Predictions of a model fitted to DFT for materials that may not exist (not calculations)

When the Ag3In/H-terminated diamond (100) interface is calculated with ML-r2SCAN with HSE06 band edges (remark: this method failed a lab check), the n-type Schottky barrier is 4.91 eV.

When Ni3B on AlGaN2(000-1) is calculated with ML-r2SCAN with HSE06 band edges (remark: this method failed a lab check), the n-type Schottky barrier is 1.81 eV.

When the La3Sn7/c-BN (001) interface is calculated with ML-r2SCAN with HSE06 band edges (remark: this method failed a lab check), the n-type Schottky barrier is 3.71 eV.

When TiPt8 on ZnO(000-1) is calculated with ML-r2SCAN with HSE06 band edges (remark: this method failed a lab check), the n-type Schottky barrier is 0.30 eV.

We ran ML-r2SCAN with HSE06 band edges on ZrCu5 on β-Ga2O3(100) (remark: this method failed a lab check) and found that its n-type Schottky barrier is 0.24 eV.

When the V3Sn/Si (100) interface is calculated with ML-r2SCAN with HSE06 band edges (remark: this method failed a lab check), the n-type Schottky barrier is 0.42 eV.

When the MgAu/Si (110) interface, with interfacial Cl is calculated with ML-r2SCAN with HSE06 band edges (remark: this method failed a lab check), the n-type Schottky barrier is 0.59 eV.

We ran ML-r2SCAN with HSE06 band edges on the TiPt3/Ga2AsSb (001) interface (remark: this method failed a lab check) and found that its n-type Schottky barrier is 0.18 eV.

We ran ML-r2SCAN with HSE06 band edges on the PtSi/BAs (001) interface (remark: this method failed a lab check) and found that its n-type Schottky barrier is 1.41 eV.

We ran ML-r2SCAN with HSE06 band edges on the MoNi3/Si (110) interface, with interfacial Cl (remark: this method failed a lab check) and found that its n-type Schottky barrier is 0.47 eV.

We ran ML-r2SCAN with HSE06 band edges on Ru2B3 on Ge(111) (remark: this method failed a lab check) and found that its n-type Schottky barrier is 0.61 eV.

When the Rh/F-terminated diamond (100) interface is calculated with ML-r2SCAN with HSE06 band edges (remark: this method failed a lab check), the n-type Schottky barrier is 1.81 eV.

We ran ML-r2SCAN with HSE06 band edges on PdSn on GaN(10-10) (remark: this method failed a lab check) and found that its n-type Schottky barrier is 1.27 eV.

We ran ML-r2SCAN with HSE06 band edges on the Y2Au/6H-SiC (000-1) interface (remark: this method failed a lab check) and found that its n-type Schottky barrier is 1.66 eV.

We ran ML-r2SCAN with HSE06 band edges on LaPd3 on AlGaN2(000-1) (remark: this method failed a lab check) and found that its n-type Schottky barrier is 2.72 eV.

We ran ML-r2SCAN with HSE06 band edges on the TiSe/β-Ga2O3 (001) interface (remark: this method failed a lab check) and found that its n-type Schottky barrier is -0.10 eV.

We ran ML-r2SCAN with HSE06 band edges on RhPb2 on InP(110) (remark: this method failed a lab check) and found that its n-type Schottky barrier is 0.40 eV.

When the PdTe/6H-SiC (0001) interface is calculated with ML-r2SCAN with HSE06 band edges (remark: this method failed a lab check), the n-type Schottky barrier is 0.99 eV.

When the RhSi/Ge (100) interface is calculated with ML-r2SCAN with HSE06 band edges (remark: this method failed a lab check), the n-type Schottky barrier is 0.64 eV.

We ran ML-r2SCAN with HSE06 band edges on the HfPd3/Si (110) interface, with interfacial Ba (remark: this method failed a lab check) and found that its n-type Schottky barrier is 0.53 eV.

When the Nb2Se3/6H-SiC (000-1) interface is calculated with ML-r2SCAN with HSE06 band edges (remark: this method failed a lab check), the n-type Schottky barrier is 1.57 eV.

We ran ML-r2SCAN with HSE06 band edges on the NbCr2/ZnTe (001) interface (remark: this method failed a lab check) and found that its n-type Schottky barrier is 1.31 eV.

When the TiSi2/AlN (000-1) interface is calculated with ML-r2SCAN with HSE06 band edges (remark: this method failed a lab check), the n-type Schottky barrier is 2.17 eV.

When the YS/GaSb (100) interface is calculated with ML-r2SCAN with HSE06 band edges (remark: this method failed a lab check), the n-type Schottky barrier is 0.57 eV.

When the TiAl3/Si (100) interface, with interfacial Hf is calculated with ML-r2SCAN with HSE06 band edges (remark: this method failed a lab check), the n-type Schottky barrier is 0.30 eV.

We ran ML-r2SCAN with HSE06 band edges on the ScZn12/Si (100) interface (remark: this method failed a lab check) and found that its n-type Schottky barrier is 0.28 eV.

When the Ti2In5/Ga2AsP (110) interface is calculated with ML-r2SCAN with HSE06 band edges (remark: this method failed a lab check), the n-type Schottky barrier is 1.05 eV.

We ran ML-r2SCAN with HSE06 band edges on the YH2/Si (111) interface, with interfacial Mg (remark: this method failed a lab check) and found that its n-type Schottky barrier is 0.32 eV.

When the Y5Si3/GaP (110) interface is calculated with ML-r2SCAN with HSE06 band edges (remark: this method failed a lab check), the n-type Schottky barrier is 1.06 eV.

We ran ML-r2SCAN with HSE06 band edges on the HfMo2/H-terminated diamond (111) interface (remark: this method failed a lab check) and found that its n-type Schottky barrier is 4.23 eV.

We ran ML-r2SCAN with HSE06 band edges on the Mo3Os/3C-SiC (100) interface (remark: this method failed a lab check) and found that its n-type Schottky barrier is 0.54 eV.

We ran ML-r2SCAN with HSE06 band edges on the PdAs2/AlGaN2 (000-1) interface (remark: this method failed a lab check) and found that its n-type Schottky barrier is 2.85 eV.